Rough figures, taken from calculations and perturbed at random

When a Hf_In substitution next to a F atom at an interstitial site in crystalline InGaZnO4, with Ga and Zn ordered in rows is calculated with approximate HSE06 (remark: Hf_In–F_i(+2) can rearrange into a lower defect; the host may rearrange around Hf_In–F_i(+1); Hf_In–F_i can rearrange into a lower defect), the +2/+1 thermodynamic level (from VBM) is -0.23 eV.
When interstitial Ni atoms in the +2 charge state in BeO (wurtzite, unpaired electrons: 2) is calculated with approximate HSE06, the migration barrier (within the (0 0 1) plane) is 1.5 eV.
When a complex of an interstitial H atom and a single Ga atom replacing Cd at nearest-neighbour separation in zinc-blende CdTe is calculated with approximate HSE06, the binding energy in the neutral charge state is 0.91 eV.
We ran approximate HSE06 on the Li_Ga-Li_Ga pair in wurtzite GaN (remark: the host may rearrange around Li_Ga–Li_Ga(0)) and found that its neutral-state association energy is 2.04 eV.